ML estimates (not calculations)

Within ML-HSE06 + SOC, SbOSe (C2/m, no. 12) is found to have an effective mass (holes) of 0.44 mₑ.